Surrogate-model predictions

Q: What does ML-predicted HSE06 give for Al on In's site next to Ti on Ga's site in InGaZnO4 in P2/m (an ordered alloy)?
A: The complex binding energy for EF at the CBM (> 0 is attractive) is 0.06 eV.

Q: What does ML-predicted HSE06 give for a pair made of phosphorus at the boron position and beryllium at the boron position in zinc-blende boron nitride (remark: shallow levels aren't counted)?
A: The charge-state transition level (−/+) referenced to the VBM is 4.94 eV.

Q: What does surrogate HSE06 give for a pair made of the copper interstitial and rhenium at the hafnium position in polar orthorhombic hafnium oxide in Pca2₁?
A: The complex binding energy for EF at the CBM (> 0 is attractive) is -0.04 eV.

Q: What does surrogate HSE06 give for a pair made of a substitutional zinc atom and a substitutional nitrogen atom in alpha-germanium?
A: The complex binding energy for neutral defects (> 0 is attractive) is 1.72 eV.

Q: What does ML-predicted HSE06 give for a pair made of the copper interstitial and lutetium at the carbon position in 3C-silicon carbide?
A: The complex binding energy for Lu(C)[2+] + Cuᵢ[+] -> (Lu(C)–Cuᵢ)[3+] (> 0 is attractive) is 0.08 eV.

Task: estimate the estimated HSE06 result for a pair made of nitrogen at the oxygen position and copper at the zirconium position in zircon (ZrSiO₄) (remark: shallow levels aren't counted).
Answer: charge-state transition level (2+/3+) referenced to the VBM 0.93 eV

Q: What does surrogate HSE06 give for C on Si's site next to interstitial Mn in diamond cubic Si in Fd-3m?
A: The complex binding energy for C(Si)[0] + Mnᵢ[0] -> (C(Si)–Mnᵢ)[0] (> 0 is attractive) is 0.19 eV.

Task: estimate the ML-HSE06 result for a pair made of a zinc vacancy and calcium at the zinc position in zinc-blende ZnTe.
Answer: complex binding energy for Ca(Zn)[0] + V(Zn)[2−] -> (Ca(Zn)–V(Zn))[2−] (> 0 is attractive) 0.2 eV